Surrogate-model predictions for real and hypothetical materials

[ML-r²SCAN+rVV10 with HSE06 band edges] F-43m TiNiSn(110) on P3₁21 GeO₂(10-10): conduction band step from the substrate to the film = -1.0 eV
[ML-r²SCAN+rVV10 with HSE06 band edges] P-3m1 MgAl₂C₂(0001) on P4₂/mnm MgF₂(100), fit 2: conduction band step from the substrate to the film = -0.1 eV
[ML-r²SCAN+rVV10 with HSE06 band edges] C2/m Lu₂Si₂O₇(110) on P2₁/c ZrO₂(110): conduction band step from the substrate to the film = 0.9 eV
[ML-r²SCAN+rVV10 with HSE06 band edges] Cmcm La₃TaO₇(110) on F-43m GaAs(110): conduction band step from the substrate to the film = 1.0 eV
[ML-r²SCAN+rVV10 with HSE06 band edges] Ibam SiSe₂(110) on P-31m PbSb₂O₆(10-11), fit 2: conduction band step from the substrate to the film = 0.2 eV
[ML-r²SCAN+rVV10 with HSE06 band edges] Immm K₂PtS₂(011) on P-3m1 MgBe₂N₂(0001): conduction band step from the substrate to the film = -2.6 eV
[ML-r²SCAN+rVV10 with HSE06 band edges] I-42d CuBS₂(101) on Fm-3m BaO(100): conduction band step from the substrate to the film = -0.2 eV
[ML-r²SCAN+rVV10 with HSE06 band edges] P4/nmm LaOBr(001) on I-42d AgGaTe₂(101): conduction band step from the substrate to the film = 1.5 eV
[ML-r²SCAN+rVV10 with HSE06 band edges] Ia-3 Sc₂O₃(110) on P4₂/nmc ZrO₂(001): conduction band step from the substrate to the film = 0.7 eV
[ML-r²SCAN+rVV10 with HSE06 band edges] R-3 CaPtF₆(01-12) on Fd-3m Ge(100): conduction band step from the substrate to the film = 0.2 eV
[ML-r²SCAN+rVV10 with HSE06 band edges] R3m InSe(0001) on Fd-3m Si(110), fit 2: conduction band step from the substrate to the film = 0.0 eV
[ML-r²SCAN+rVV10 with HSE06 band edges] Pm-3m BaSnO₃(110) on F-43m Li₂AgSb(100): conduction band step from the substrate to the film = -1.7 eV
[ML-r²SCAN+rVV10 with HSE06 band edges] Pm-3m KMgF₃(100) on F-43m BeS(100): conduction band step from the substrate to the film = 1.3 eV
[ML-r²SCAN+rVV10 with HSE06 band edges] Fm-3m SrO(100) on P6₃mc ZnO(0001)A: conduction band step from the substrate to the film = 2.1 eV
[ML-r²SCAN+rVV10 with HSE06 band edges] C2/m As₂Te₃(001) on Fm-3m LuN(100): conduction band step from the substrate to the film = -0.1 eV
[ML-r²SCAN+rVV10 with HSE06 band edges] F-43m BAs(110) on Pbca PdS₂(001): conduction band step from the substrate to the film = 0.8 eV
[ML-r²SCAN+rVV10 with HSE06 band edges] Pm-3m SrZrO₃(110) on Pnma YAlO₃(100), fit 2: conduction band step from the substrate to the film = -2.0 eV
[ML-r²SCAN+rVV10 with HSE06 band edges] P-3m1 SnS₂(0001) on Pmc2₁ ScAlN₂(100) [wurtzite (11-20)], fit 3: conduction band step from the substrate to the film = -3.0 eV
[ML-r²SCAN+rVV10 with HSE06 band edges] Pm-3m BaZrO₃(110) on P4/nmm LiOH(001): conduction band step from the substrate to the film = -0.6 eV
[ML-r²SCAN+rVV10 with HSE06 band edges] F-43m YPtSb(110) on I4/mmm Cs₂HgO₂(101): conduction band step from the substrate to the film = 0.6 eV
[ML-r²SCAN+rVV10 with HSE06 band edges] Pnma LaCrO₃(001) on I-42d CuGaSe₂(110): conduction band step from the substrate to the film = 1.2 eV
[ML-r²SCAN+rVV10 with HSE06 band edges] Pmc2₁ AlInN₂(100) [wurtzite (11-20)] on F-43m LiZnP(110): conduction band step from the substrate to the film = -0.6 eV
[ML-r²SCAN+rVV10 with HSE06 band edges] P4₂/nmc HgI₂(001) on I-42d CuInSe₂(110): conduction band step from the substrate to the film = 0.0 eV
[ML-r²SCAN+rVV10 with HSE06 band edges] P-3m1 CaI₂(0001) on I4₁/amd TiO₂(101): conduction band step from the substrate to the film = 2.2 eV
[ML-r²SCAN+rVV10 with HSE06 band edges] Fm-3m AgBr(100) on Pnnm PtO2(010): conduction band step from the substrate to the film = 0.2 eV
[ML-r²SCAN+rVV10 with HSE06 band edges] I4/mmm CaO₂(001) on R-3 ZnTiO₃(10-14): conduction band step from the substrate to the film = 1.5 eV
[ML-r²SCAN+rVV10 with HSE06 band edges] P4mm BaTiO₃(110) on P6₃mc ZnO(11-20): conduction band step from the substrate to the film = 0.4 eV
[ML-r²SCAN+rVV10 with HSE06 band edges] R-3m KPrO₂(10-14) on Immm CsS(101) (remark: 4f levels left out): conduction band step from the substrate to the film = 1.7 eV
[ML-r²SCAN+rVV10 with HSE06 band edges] Fddd RuAl₂(111) on P-43m Cu₃VS₄(110): conduction band step from the substrate to the film = 0.0 eV
[ML-r²SCAN+rVV10 with HSE06 band edges] Fm-3m K2O(110) on P-43m Cu3NbS4(110): conduction band step from the substrate to the film = 1.4 eV
[ML-r²SCAN+rVV10 with HSE06 band edges] Pn-3m Ag₂O(110) on Pm-3m SrMnO₃(100): conduction band step from the substrate to the film = -0.3 eV
[ML-r²SCAN+rVV10 with HSE06 band edges] F-43m GaSb(110) on P42/mnm SnO2(100): conduction band step from the substrate to the film = 1.1 eV